Estimates, from a fitted model

Columns: ML-estimated forbidden gap [eV]; ML-estimated bulk modulus [gigapascals]; ML-estimated Debye temperature [K]; ML-estimated shear modulus [GPa]
EuPr1.8Ce0.2S4: 1.62 73 270 34
NiAg2SnSe4: 0.85 44.6 170 14
CdAlP2: 2.00 77 340 36
CaTb2Te4: 1.36 41.6 180 20
Ca0.2SnPb0.8S2: 1.13 40.5 210 22
DyMg3As3: 1.14 55 330 39
GaHSe: 2.87 21.3 210 13
Cu0.25Na0.75AsSe2: 1.57 22.7 190 12
O4TaTm: 5.08 169 400 78
Ca0.98Pr0.02O: 6.57 112 630 79
LuSeF7 (P21/c): 5.94 23.9 220 14
Ca3Si0.2Ge0.8O: 0.82 67 440 46
LaMg3As3: 0.88 54 320 36
Na0.92Li0.08BaH3: 3.83 27.6 330 23
LiZr2N2.7C0.3: 1.83 161 560 110
Rb2ZnSb(SH)S3 (P-1): 2.83 17.8 180 10